Predictions of a model fitted to DFT for real and hypothetical materials (not calculations)

Calculations on a film of crystalline Nb₃Au on HfO₂ with ML-DFT (r2SCAN) (remark: a learned potential made the glass) yield a work of separation with slabs frozen at the interface geometry of 2.92 J/m^2.